Task: estimate the ML-r²SCAN+rVV10 result for triclinic Br12Ca3Cs2Rb2Sr (space group P-1).
Answer: energy of formation -2.23 eV per atom

Q: What does ML-DFT (r2SCAN) give for monoclinic CoCu2O5Si (space group C2/m)?
A: The energy of formation is -1.58 eV per atom.

Q: What does ML-DFT (r2SCAN) give for tetragonal ClNTa (space group P4/nmm)?
A: The energy of formation is -1.37 eV per atom.

Q: What does ML-DFT (r2SCAN) give for rhombohedral Al4Mn3Rh6TaV (space group R3)?
A: The energy of formation is -0.73 eV per atom.

Q: What does ML-DFT (r2SCAN) give for BiSc2TaO8 (space group Cmmm)?
A: The energy of formation is -2.79 eV per atom.

Q: What does ML-DFT (PBEsol) give for tetragonal B6HfIr4Ru2U2 (space group I4/mmm)?
A: The energy of formation is -0.57 eV per atom.

Q: What does ML-DFT (r2SCAN) give for tetragonal AsH4N2O2Rb (space group P43212)?
A: The energy of formation is -0.81 eV per atom.

Task: estimate the ML-r²SCAN+rVV10 result for triclinic C14H34B18CoOS4 (space group P1).
Answer: energy of formation -0.14 eV per atom